Surrogate-model predictions

* HfMo₂ (100) [Fd-3m] covered by YP (100) [Fm-3m]: ML-predicted r²SCAN+rVV10 ideal work of separation (W_sep) 2.4 J/m^2
* P6/mmm YSi2(10-10) on Immm RbO(013): ML-predicted r²SCAN+rVV10 (remark: this method failed a lab check: work of separation) ideal work of separation (W_sep) 0.3 J/m^2
* CaTe (100) [Fm-3m] covered by ScTaO₄ (010) [P2/c]: ML-predicted r²SCAN+rVV10 ideal work of separation (W_sep) 0.7 J/m^2
* AlAsO₄ (0001) [P3₁21] covered by V₂C (010) [Pbcn]: ML-predicted r²SCAN+rVV10 (remark: this method failed a lab check: work of separation) ideal work of separation (W_sep) 3.3 J/m^2
* ZnWO₄ (110) [P2/c] covered by BaS₃ (100) [P-42₁m]: ML-predicted r²SCAN+rVV10 ideal work of separation (W_sep) 1 J/m^2
* P-43m Cu3TaSe4(110) on Pm-3m KMgF3(110): ML-predicted r²SCAN+rVV10 ideal work of separation (W_sep) 0.6 J/m^2
* Pd₃Te₂ (021) [Cmcm] covered by YB₄ (110) [P4/mbm]: ML-predicted r²SCAN+rVV10 ideal work of separation (W_sep) 2.9 J/m^2
* Pt (001) coating on CaWO₄ (001) (scheelite type): ML-predicted r²SCAN+rVV10 (remark: this method failed a lab check: a work of adhesion's change between two substrates) separation work 0.8 J/m^2